All values below are estimates from a machine-learned model of what the named method would give, not calculations or measurements. Some random noise has been added.

Applied to phosphorus at a site normally held by Si at an interface site in the TaSi2/SiGe(110) stack (remark: an idealized interface), estimated r2SCAN gives the best-site segregation energy as -1.11 eV.
The estimated HSE06 result for the binding energy (positive if they attract) (between neutral defects) of Se on N's site next to interstitial Fe in wurtzite AlN (P63mc) is 0.18 eV.
Method: estimated r2SCAN; property: dopant segregation energy (positive if the dopant prefers the semiconductor interior to every interface site); structure: an interstitial silver atom at the TiCu2Al (relaxed from COD 1541231)/Ge(111) interface (remark: an idealized interface); value: -2.2 eV.
Result for the Re_Ge–Re_Ge center in α-Ge, estimated HSE06 level, binding energy of the complex for neutral defects (positive = bound): about 2.0 eV.
